Estimates, from a fitted model

ML-estimated low-frequency dielectric constant:
O$_{8}$Ta$_{2}$ZnZr: 26
BaMo0.4W0.6O4: 9
calcium gadolinium niobium oxide (Ca$_{2}$GdNbO$_{6}$): 29
hexagonal Co$_{2}$Cs$_{2}$O$_{9}$Te$_{3}$ (P6$_{3}$/m): 9
cubic calcium indium tin oxide (Ca$_{3}$In$_{2}$Sn$_{3}$O$_{12}$) (Ia$\bar{3}$d): 11
praseodymium niobium sulfide (PrNbS$_{4}$): 20
AsMg$_{2}$O$_{6}$Sc: 12
Ba$_{2}$Ge$_{2}$NiO$_{7}$: 9
barium zinc beryllium sulfide (BaZnBeS$_{3}$): 11
Ba$_{2}$Cd$_{0.05}$Mg$_{0.95}$WO$_{6}$: 19
I2O7: 7.6
scandium aluminum nitride (Sc$_{0.55}$Al$_{0.45}$N): 25
Al0.9In0.1N: 10
lanthanum iron thallium oxide (LaFe$_{3}$Tl$_{4}$O$_{12}$): 30
Rb2Fe2Co2O7: 10
Bi$_{2}$Br$_{7}$ISr: 13
barium neodymium niobium sulfide (Ba$_{2}$NdNbS$_{6}$): 37
terbium titanium niobium oxide (TbTiNbO$_{6}$): 28
cubic hafnium samarium oxide (Hf$_{0.89}$Sm$_{0.11}$O$_{1.943}$) (Fm$\bar{3}$m): 25
beryllium magnesium oxide (Be$_{0.65}$Mg$_{0.35}$O): 9
tetragonal EuOSeZn (P4/nmm): 13
Fe$_{2}$O$_{12}$Si$_{3}$Sr$_{3}$: 11
LiNbMgO4: 13